Estimated by a model fitted to DFT

Crystal, Case, Theory, Binding energy (positive if they attract) (Be_i(+2) + O_i(-2) → Be_i–O_i(0)) [eV]
monoclinic HfO2, "Be interstitial next to an extra, interstitial O atom", surrogate HSE06, 1.69